Estimates for ideal, clean interfaces

a Ti2AlC(0001)/zinc metatitanate (0001) stack was studied in estimated r2SCAN+rVV10 (remark: this method failed a lab check: work of separation), where its separation work equals 3.64 J/m2.

Within estimated r2SCAN+rVV10, a scandium monotelluride (10-10)/indium monoselenide (0001) (P6_3/mmc) stack (remark: this method failed a lab check: work of separation) is found to have a separation work of 0.16 J/m2.

Within estimated r2SCAN+rVV10, a scandium disilicate (110)/yttrium oxyfluoride (01-12) stack is found to have a separation work of 1.37 J/m2.

an YRh2(110)/ruthenium aluminide (100) stack was studied in estimated r2SCAN+rVV10, where its separation work equals 4.4 J/m2.

Within estimated r2SCAN+rVV10, Pm-3m MgAg(110) on I4/mmm Sr4P2O(001) (remark: this method failed a lab check: work of separation) is found to have a separation work of 1.06 J/m2.

a tantalum diarsenide (20-1)/MgCu2(100) stack was studied in estimated r2SCAN+rVV10, where its separation work equals 2.2 J/m2.

a molybdenum monocarbide (10-10)/LaMg(111) stack was studied in estimated r2SCAN+rVV10, where its separation work equals 3.18 J/m2.

I4/mcm Ni2B(101) on Im-3m Li(110) was studied in estimated r2SCAN+rVV10, where its separation work equals 2.76 J/m2.

Within estimated r2SCAN+rVV10, I4/mmm TaNi2(110) on Pnma GaO2H(100) (remark: this method failed a lab check: work of separation) is found to have a separation work of 1.11 J/m2.

I41/amd TbAsO4(100) on P63mc CuI(10-10) was studied in estimated r2SCAN+rVV10, where its separation work equals 0.37 J/m2.

a titanium(10-11)/zirconium monogermanide (010) stack was studied in estimated r2SCAN+rVV10, where its separation work equals 3.61 J/m2.

a Ru2Si(010)/thorium disulfide (100) stack was studied in estimated r2SCAN+rVV10 (remark: this method failed a lab check: work of separation), where its separation work equals 1.66 J/m2.

a zinc orthostannate (010) [spinel (110)]/Ba2BiSbO6(11-20) stack was studied in estimated r2SCAN+rVV10, where its separation work equals 1.61 J/m2.

Within estimated r2SCAN+rVV10, Pnma Co2Si(101) on Pmmn TaNi3(100) is found to have a separation work of 4.91 J/m2.

a vanadium aluminum carbide (0001)/LaAsTe(101) stack was studied in estimated r2SCAN+rVV10 (remark: this method failed a lab check: work of separation), where its separation work equals 2.3 J/m2.

a titanium monoboride (001)/Ti3AlN(100) stack was studied in estimated r2SCAN+rVV10, where its separation work equals 5.9 J/m2.

Within estimated r2SCAN+rVV10, a Ti2InN(0001)/niobium ditelluride (10-1) stack is found to have a separation work of 2.2 J/m2.

Im-3m W(110) on Pm-3n V3Ge(111) was studied in estimated r2SCAN+rVV10, where its separation work equals 4.93 J/m2.

Within estimated r2SCAN+rVV10, a LiPb(11-20)/rhombohedral germanium telluride (11-20) stack (remark: this method failed a lab check: work of separation) is found to have a separation work of 0.64 J/m2.

Within estimated r2SCAN+rVV10, a LaMg(100)/cobalt monosilicide (100) stack is found to have a separation work of 2.93 J/m2.

a PtSn(10-10)/ThRh3(100) stack was studied in estimated r2SCAN+rVV10, where its separation work equals 3.6 J/m2.

a ScPt(110)/indium antimonide (110) stack was studied in estimated r2SCAN+rVV10 (remark: this method failed a lab check: work of separation), where its separation work equals 1.57 J/m2.

a barium orthotitanate (001)/KHgF3(110) stack was studied in estimated r2SCAN+rVV10, where its separation work equals 0.78 J/m2.

Within estimated r2SCAN+rVV10, I-42d CdSiAs2(110) on I-42d MgGeP2(110) is found to have a separation work of 1.57 J/m2.